A fitted model's guesses for materials that may not exist (not simulated directly)

Q: What does ML-r2SCAN give for Ba4Sr6Y30Mg5 [Cm]?
A: The shear modulus is 16.9 GPa.

Task: estimate the ML model of a dielectric-dependent hybrid + SOC result for NaSbO₃/LaAlO₃, (001) orientation, at the in-plane lattice constant of SrTiO₃ (remark: this method failed a lab check).
Answer: conduction-band edge of LaAlO₃ above that of NaSbO₃ 2.82 eV

Task: estimate the ML-r2SCAN result for LaAg4Al8 [I4/mmm].
Answer: shear modulus 50 GPa

Q: What does ML-r2SCAN+rVV10 give for Fm3̄m Ni (100) on a P6₃/mmc MoTe₂ (0001) substrate, fit 2 (remark: this method failed a lab check)?
A: The interface separation energy is 1.51 J/m².

Q: What does ML-r2SCAN+rVV10 give for Fm3̄m HfB₁₂ (111) on a R3̄ BaSnF₆ (112̄0) substrate (remark: this method failed a lab check)?
A: The interface separation energy is 0.98 J/m².

Task: estimate the ML-r2SCAN result for the (101̄1) surface plane of Ag2 S2 Sr1 [P3̄m1, trigonal] (from the bulk band edges).
Answer: ionization energy 4.67 eV

Q: What does ML-r2SCAN+rVV10 with HSE06 band edges give for Pnma NiGe (101) on top of I4₁/amd NbBO₄ (110) (remark: this method failed a lab check)?
A: The electron barrier height is 0.57 eV.

Task: estimate the ML-r2SCAN+rVV10 result for I-42d CuBSe2(101) on P41212 SiO2(100) (remark: this method failed a lab check).
Answer: interface separation energy 1.62 J/m²

Task: estimate the ML-r2SCAN+U result for Ba1 Fe4 Mn4 O24 Y7 [I4/mmm, tetragonal].
Answer: ΔEf -2.87 eV atom⁻¹

Q: What does ML-HSE06, on the structure from r2SCAN+U give for fluorite ThO₂?
A: The HSE06 electronic dielectric constant is 4.17.

Task: estimate the ML-r2SCAN result for the (011) surface of Li3AuSe2 [Ibam].
Answer: E_surf 0.39 J/m²

Q: What does ML-r2SCAN give for Ni2 Rh1 [P3̄m1, trigonal]?
A: The Drude plasma frequency is 6.53 eV.

Task: estimate the ML-r2SCAN+rVV10 result for amorphous Mo₆₀B₁₈N₁₆H₆ (density 2.895 g/cm³) (remark: a learned potential made the glass).
Answer: Young modulus 347 GPa

Q: What does ML-HSE06 give for Rb2CO3 [C2/c]?
A: The optical permittivity ε_opt is 2.30.

Q: What does ML-HSE06 + SOC give for InAs0.125P0.875/Hg0.1875Mg0.8125S0.0625Se0.9375 on InP(001) (remark: this method failed a lab check)?
A: The valence-band edge of InAs₀.₁₂₅P₀.₈₇₅ above that of Hg₀.₁₈₇₅Mg₀.₈₁₂₅S₀.₀₆₂₅Se₀.₉₃₇₅ is 0.90 eV.

Q: What does ML-r2SCAN give for N31 Ti18 Zr10 [C2/c, monoclinic]?
A: The ΔEf is -1.86 eV atom⁻¹.

Task: estimate the ML-r2SCAN+rVV10 result for amorphous Si43B32Al25 oxynitride with 41% N (remark: a learned potential made the glass).
Answer: Young modulus 125 GPa

Q: What does ML-HSE06 give for Cl6 Cs1 Pu1 Sn1 [C2, monoclinic]?
A: The predicted band gap Eg is 3.46 eV.

Task: estimate the ML-HSE06 result for Ba1 Co2 Nb2 O8 [I4₁/acd, tetragonal].
Answer: optical permittivity ε_opt 3.89

Q: What does ML-HSE06 give for Be1 Na2 S2 [Ibam, orthorhombic]?
A: The predicted band gap Eg is 4.65 eV.

Task: estimate the ML-r2SCAN+rVV10 with HSE06 band edges result for Cmm2 V₂MoO₈ (010) grown on P6₃/mmc Sc₂O₂S (0001).
Answer: valence-band edge of V₂MoO₈ above that of Sc₂O₂S -1.19 eV

Task: estimate the ML-r2SCAN result for the (101) surface of LuInGa [Pnma].
Answer: vacuum work function 3.94 eV

Task: estimate the ML-r2SCAN result for paired Ag-on-Pd and Pd-on-Ag antisites in Ag10 Ba1 Pd2 [Fmmm, orthorhombic] (charge: 0).
Answer: E_f (close antisite pair) -0.06 eV

Task: estimate the ML-r2SCAN result for the (301) surface plane of Ag4 Cr1 Ni1 Sn1 Ti2 [I4/mmm, tetragonal].
Answer: E_surf 1.26 J/m²